Estimated by a model fitted to DFT

formula, case, theory, remark, transition level above valence band (0/-1) [eV]
4H-SiC, palladium substituting for carbon beside beryllium replacing a silicon atom, ML-HSE06, shallow levels aren't counted, 1.7